# Estimates from a network trained on simulations for known or invented materials (not simulated directly)

Na₂HgBr₄ (Pnma) by ML-r2SCAN+rVV10 shifted to the HSE06 gap -> refractive index at 589 nm 1.87
AgHfO(AsO₄) (C2/c) by ML-r²SCAN -> vibrational free energy (100 K) 61.4 meV/atom
Mo₃CrC₄ (P-6m2) by ML-r²SCAN -> longitudinal sound speed 9.06 km/s
AgScS₂ (C2/m) by ML-r²SCAN -> strongest infrared line 231 cm-1